Estimated by a model fitted to DFT

1. α-Al2O3 (space group R-3c), nearest-neighbor pair of interstitial O and Ca substituting for Al: ML-estimated HSE06 energy lowering upon pairing, Ca_Al(0) + O_i(+1) → Ca_Al–O_i(+1) 1.24 eV
2. monoclinic ZrO2 (space group P21/c), Mn atom at an interstitial site beside Sc at a Zr site: surrogate HSE06 binding energy (positive if they attract) (Sc_Zr(-1) + Mn_i(+1) → Sc_Zr–Mn_i(0)) 0.53 eV
3. 3C-SiC, Sn at a site normally held by Si directly beside the S_Si substitutional defect: ML-predicted HSE06 binding energy for all-neutral constituents 0.08 eV
4. diamond cubic Si (space group Fd-3m), Ge on Si's site next to interstitial vanadium (V, which isn't a vacancy): surrogate hybrid DFT (HSE06) binding energy (positive means attraction) for (Ge(Si)–vanadium(i))^{+} formed from Ge(Si)^{0} + vanadium(i)^{+} 0.06 eV
5. 2H-WS2 (space group P63/mmc), Cl_i interstitial beside calcium replacing a tungsten atom: ML-estimated HSE06 complex binding energy, Ca_W(-2) + Cl_i(+1) → Ca_W–Cl_i(-1) 1.67 eV
6. bixbyite Y2O3, Ga on Y's site next to Ge on Y's site: ML-predicted HSE06 complex binding energy for total charge +2 0.52 eV
7. monoclinic HfO2, Na_Hf-W_Hf complex: ML-predicted HSE06 energy lowering upon pairing, Na_Hf(-3) + W_Hf(+2) → Na_Hf–W_Hf(-1) 1.79 eV
8. diamond, one Be atom in place of a host C atom adjacent to an extra O atom between lattice sites: estimated HSE06 binding energy (positive if they attract) (Fermi level at the valence band's top) 4.58 eV